Within ML-r2SCAN+rVV10 with HSE06 band edges, monolayer SnO/Au(111) (remark: this method failed a lab check) is found to have an n-type barrier height of 1.49 eV.
pyrochlore gadolinium hafnate was studied in ML-r2SCAN, where its shear modulus G equals 102 GPa.
Ba3LaZr8Ag4O32 (space group P-1) was studied in ML-r2SCAN, where its predicted band gap equals 0.31 eV.
Within ML-HSE06, Ba3Y6Bi25N12O3 (space group P-31m) is found to have a predicted band gap of 0.00 eV.
BaEuF4 (space group I41/amd) was studied in ML-r2SCAN, quasi-harmonic to first order, where its αV/3 at 300 K (r2SCAN) equals 19.3 10⁻⁶/K.
Within ML-r2SCAN+rVV10 with HSE06 band edges, MoP(10-10)/MgTe2(100) (remark: this method failed a lab check) is found to have an n-type barrier height of 1.06 eV.
Within ML-HSE06, Cl on O's site in Zn2V2O7 (space group P-1) (remark: further charges may be stable) is found to have a donor level (0/+) above Ev of 2.24 eV.
Within ML-r2SCAN, Al3Mo4Ru8Au6 (space group I4/mmm) is found to have a plasma energy ħω_p of 3.66 eV.